formula	space group	case	functional	remark	result
Al3Be2CaGe3N9	P21/c	-	ML-r2SCAN, quasi-harmonic to first order	-	mean linear thermal expansion coefficient at 300 K from r2SCAN 4.6 ppm/°C
64WO3-36TeO2 glass (mol%)	-	-	ML-r2SCAN meta-GGA	a learned potential made the glass	total dielectric constant (electronic + ionic) 17.8
PtS	P42/m	Co_i	an ML model of the study of a defect (r2SCAN, against HSE06's band edges)	further charges may be stable	defect formation energy (DFE) with EF at the center of the band gap, under defect-favoring growth conditions 1.52 eV
interface of Al0.375Ga0.625As0.75P0.25 with In0.3125Ga0.6875As0.25P0.75, coherently strained to (001)-oriented In0.3125Ga0.6875As	-	-	ML-HSE06 + SOC	this method failed a lab check	conduction band offset of the second layer with respect to the first layer -0.21 eV
FO4V3	C2/m	(111) surface	an ML model of the study of adsorption in HSE06+D4 (starting from r2SCAN+rVV10's structures)	-	energy change on sulfur adsorption using the HSE06 hybrid functional with Grimme's D4 dispersion -0.83 eV
AgScSe3Sr	Cmcm	-	ML-r2SCAN meta-GGA	-	estimated VBM–CBM gap 1.26 eV
As4CoF18	P21/c	-	ML-r2SCAN+U+rVV10	without LO-TO splitting	highest phonon wavenumber at q = 0 (without LO–TO splitting) 774 1/cm
As4HgO14V2	P-6	-	ML-r2SCAN+U and HSE06	-	static εr 12.0